Estimated by a model fitted to DFT

Task: estimate the estimated r²SCAN+rVV10 result for Ti(10-10) (P6₃/mmc)/NaInS₂(10-14) (R-3m) (remark: this method failed a lab check: work of separation).
Answer: W_sep 2.7 J m⁻²

Q: What does estimated r²SCAN+rVV10 give for Pd(111) (Fm-3m)/PtF₄(100) (Fdd2) (remark: this method failed a lab check: work of separation)?
A: The W_sep is 1.3 J m⁻².

Task: estimate the estimated r²SCAN+rVV10 result for NdPt₂(110) (Fd-3m)/ZrMo₂(110) (Fd-3m).
Answer: W_sep 4.7 J m⁻²

Q: What does estimated r²SCAN+rVV10 give for Ru₂Si(001) (Pnma)/NbAs(103) (I4₁md)?
A: The W_sep is 3 J m⁻².

Task: estimate the estimated r²SCAN+rVV10 result for Fm-3m Rb2S(110) on Fm-3m BaS(100).
Answer: W_sep 0.4 J m⁻²

Q: What does estimated r²SCAN+rVV10 give for LaMg(110) (Pm-3m)/SiC₂N₄(110) (Pn-3m) (remark: this method failed a lab check: work of separation)?
A: The W_sep is 1.6 J m⁻².

Q: What does estimated r²SCAN+rVV10 give for TiAl(101) on a TaN-terminated tungsten carbide-type TaN(10−11) substrate (remark: this method has passed no lab check, and failed one on pairs that react)?
A: The W_sep is 3.8 J m⁻².

Q: What does estimated r²SCAN+rVV10 give for MgTe(10-10) (P6₃mc)/Mg₂Ge(111) (Fm-3m)?
A: The W_sep is 0.8 J m⁻².

Task: estimate the estimated r²SCAN+rVV10 result for LaRu₂(100) (Fd-3m)/PrH₂(110) (Fm-3m).
Answer: W_sep 2.4 J m⁻²

Task: estimate the estimated r²SCAN+rVV10 result for Fd-3m TiW(100) [bcc (100)] on Pnnm OsAs2(010) (remark: this method failed a lab check: work of separation).
Answer: W_sep 3.6 J m⁻²

Q: What does estimated r²SCAN+rVV10 give for HfN(100) (Fm-3m)/Ta₅B₆(010) (Cmmm)?
A: The W_sep is 4.7 J m⁻².

Q: What does estimated r²SCAN+rVV10 give for Co₂FeAl(110) (Fm-3m)/Ni₃Se₂(10-11) (R32)?
A: The W_sep is 2.1 J m⁻².

Q: What does estimated r²SCAN+rVV10 give for Mg(0001) (P6₃/mmc)/BaSiO₃(001) (P2₁2₁2₁) (remark: this method failed a lab check: work of separation)?
A: The W_sep is 0.7 J m⁻².

Task: estimate the estimated r²SCAN+rVV10 result for Pm-3m VTc(110) on I41/amd Sn(110).
Answer: W_sep 3.1 J m⁻²

Q: What does estimated r²SCAN+rVV10 give for Fe(110) on a TiSi-terminated Ti₅Si₃(0001) substrate (remark: this method has passed no lab check, and failed one on pairs that react)?
A: The W_sep is 4.1 J m⁻².

Q: What does estimated r²SCAN+rVV10 give for NbP(103) (I4₁md)/Nb₂B₃(010) (Cmcm)?
A: The W_sep is 4.3 J m⁻².

Task: estimate the estimated r²SCAN+rVV10 result for Si(110) (Fd-3m)/NiO(100) (Fm-3m).
Answer: W_sep 1.2 J m⁻²

Task: estimate the estimated r²SCAN+rVV10 result for NbB₂(11-20) (P6/mmm)/CaMg₂As₂(10-11) (P-3m1) (remark: this method failed a lab check: work of separation).
Answer: W_sep 1.3 J m⁻²

Task: estimate the estimated r²SCAN+rVV10 result for Hf(0001) (P6₃/mmc)/6H SiC(0001)B (remark: this method failed a lab check: work of separation).
Answer: W_sep 5.9 J m⁻²

Task: estimate the estimated r²SCAN+rVV10 result for YMg(100) (Pm-3m)/Cu₃NbSe₄(110) (P-43m) (remark: this method failed a lab check: work of separation).
Answer: W_sep 2.6 J m⁻²

Q: What does estimated r²SCAN+rVV10 give for Fm-3m Co(110) on I41md NbP(001)?
A: The W_sep is 4.2 J m⁻².

Task: estimate the estimated r²SCAN+rVV10 result for Cr₅B₃(001) (I4/mcm)/XeF₄(10-2) (P2₁/c) (remark: this method failed a lab check: work of separation).
Answer: W_sep 6 J m⁻²

Task: estimate the estimated r²SCAN+rVV10 result for Sr₃SnO(100) (Pm-3m)/Cd₂GeAs₄(001) (Pnma) (remark: this method failed a lab check: work of separation).
Answer: W_sep 1.2 J m⁻²

Q: What does estimated r²SCAN+rVV10 give for Ru₅Si₃(100) (Pbam)/NiAl(110) (Pm-3m)?
A: The W_sep is 3.8 J m⁻².